Formula	Method	Remark	CBM of La₀.₅Y₀.₅Al₀.₇₅Lu₀.₂₅O₃ relative to KTaO₃ [eV]
KTaO3/La0.5Y0.5Al0.75Lu0.25O3 on La0.5Y0.5LuO3(001)	an ML model of a dielectric-dependent hybrid + spin-orbit coupling	this method failed a lab check	2.95